formula  method  remark  result
Ga0.125Al0.875P/AlAs0.875P0.125 interface, (001) orientation, at the in-plane lattice constant of AlAs  ML-HSE06 with spin–orbit coupling  this method failed a lab check  conduction band offset of AlAs0.875P0.125 with respect to Ga0.125Al0.875P 0.32 eV
Zn0.9375Cd0.0625S0.375Se0.625/InAs0.5625P0.4375 interface, (001) orientation, at the in-plane lattice constant of GaSb  ML-HSE06 with spin–orbit coupling  this method failed a lab check  conduction band offset of InAs0.5625P0.4375 with respect to Zn0.9375Cd0.0625S0.375Se0.625 -0.43 eV
Al0.25Ga0.75As0.4375Sb0.5625/In0.5Al0.5As interface, (001) orientation, at the in-plane lattice constant of InP  ML-HSE06 with spin–orbit coupling  this method failed a lab check  conduction band offset of In0.5Al0.5As with respect to Al0.25Ga0.75As0.4375Sb0.5625 -0.23 eV
Al0.6875Ga0.3125P/AlAs0.6875P0.3125 interface, (001) orientation, at the in-plane lattice constant of InP  ML-HSE06 with spin–orbit coupling  this method failed a lab check  conduction band offset of AlAs0.6875P0.3125 with respect to Al0.6875Ga0.3125P 0.13 eV